PrNi2 in Fd-3m, neutral vacant nickel site (VNi), Ni-rich by ML-r2SCAN → formation energy 1.25 eV
OSe in P1, neutral vacant oxygen site (VO), O-rich by ML-r²SCAN+rVV10 → formation energy 1.52 eV